Estimated by a model fitted to DFT

With estimated HSE06, we obtain for the first-neighbour pair formed by a vacant Mo site and one Na atom in place of a host Mo atom in 2H-MoS2 (remark: shallow levels aren't counted) a transition level above valence band (-1/-2) of 0.72 eV.
With surrogate HSE06, we obtain for a nearest-neighbor pair of a Ni atom at an interstitial site and Li in place of one Cd atom in zinc-blende CdTe (remark: shallow levels aren't counted) a transition level for 0/-1 relative to the VBM of 0.88 eV.
Calculations on the nearest-neighbour configuration of a single Ni atom replacing Hf and the Ca_Hf substitutional defect in monoclinic HfO2 [P21/c] with estimated HSE06 (remark: shallow levels aren't counted) yield a thermodynamic -1/-2 level above the valence band of 1.59 eV.
Calculations on the nearest-neighbour configuration of an empty W lattice site and a single Ti atom replacing W in 2H-WSe2 with ML-estimated HSE06 (remark: shallow levels aren't counted) yield a -1/-2 thermodynamic level (from VBM) of 0.78 eV.
With ML-predicted HSE06, we obtain for a nearest-neighbor pair of P on the As site and Ga substituting for As in zinc-blende GaAs (remark: shallow levels aren't counted) a transition level for 0/-1 relative to the VBM of 0.53 eV.
Calculations on Zr occupying one Si site adjacent to one H atom in an interstitial position in beta-Si3N4 [P63/m] with ML-HSE06 (remark: shallow levels aren't counted) yield a transition level above valence band (-1/-2) of 5.16 eV.
With estimated HSE06, we obtain for the nearest-neighbour configuration of the Si monovacancy and substitutional Fe on the Si site in α-quartz SiO2 [P3221] (remark: shallow levels aren't counted) a transition level above valence band (+1/0) of 1.1 eV.
With ML-HSE06, we obtain for a Be_i interstitial beside Zn substituting for In in bixbyite In2O3 (remark: shallow levels aren't counted) a +2/+1 ionization level above the VBM of 0.04 eV.
With ML-estimated HSE06, we obtain for the C_Ca-Ti_Ca complex in cubic CaF2 (remark: shallow levels aren't counted) a transition level for +5/+4 relative to the VBM of 0.01 eV.
Calculations on La on Al's site next to interstitial N in wurtzite AlN with ML-predicted HSE06 (remark: shallow levels aren't counted) yield a +3/+2 thermodynamic level (from VBM) of 0.5 eV.
Calculations on the nearest-neighbour configuration of Al occupying one Y site and Ta at a site normally held by Y in bixbyite Y2O3 with surrogate HSE06 (remark: shallow levels aren't counted) yield an energy of the +3/+2 transition above the valence band top of 0.41 eV.
With estimated HSE06, we obtain for Ba on the Si sublattice next to a single F atom replacing C in 3C-SiC [F-43m] (remark: shallow levels aren't counted) a E(+1/0) − E_VBM of 1.59 eV.
Calculations on Na on La's site next to Re on La's site in hexagonal La2O3 [P-3m1] with ML-predicted HSE06 (remark: shallow levels aren't counted) yield a thermodynamic charge transition level (0/-1) from the valence band of 3.44 eV.
Calculations on the N_O-Li_i pair in quartz-type GeO2 with ML-predicted HSE06 (remark: shallow levels aren't counted) yield a position of the +2/+1 level above the VBM of 0.44 eV.
Calculations on As occupying one Al site in the first coordination shell of one Re atom in place of a host Al atom in α-Al2O3 [R-3c] with estimated HSE06 (remark: shallow levels aren't counted) yield a E(-3/-4) − E_VBM of 7.81 eV.
With ML-estimated HSE06, we obtain for an In_Ti substitution beside chlorine in place of one oxygen atom in rutile TiO2 (remark: shallow levels aren't counted) a (+4/+2) level measured from the valence band maximum of 0.37 eV.